Neural-network predictions for materials that may not exist.

tetragonal PdSe(001) on top of cubic NaBr(100) / ML-r2SCAN+rVV10 (remark: this method failed a lab check) / work of separation (WoS) 0.47 J m-2
C16H18O3 (102) surface [P21, No. 4] / ML-DFT (r2SCAN) / specific surface energy 0.05 J m-2
ZnFeGe2O6 [P21/c, No. 14] / ML-r2SCAN+U, with HSE06's ε∞ / total (electronic + ionic) dielectric constant 9.9
Ba6Y4In6O21 [Pnma] / ML-DFT (r2SCAN) / direction-averaged coefficient of linear thermal expansion (CLTE) at 300 K 9.6 ppm/°C